Predictions of a model fitted to DFT for possibly hypothetical materials:

| Formula | Symmetry | Theory | Remark | Result |
|---|---|---|---|---|
| Al5Mo3Ti8(211) slab | No. 221 | ML-r²SCAN | - | surface formation energy 2.3 J m-2 |
| In0.5625Ga0.4375As/In0.1875Al0.8125As0.75Sb0.25 on In0.75Al0.25As(001) | - | ML-HSE06 with spin–orbit coupling | this method failed a lab check | conduction band offset (second layer relative to the first layer) 1.0 eV |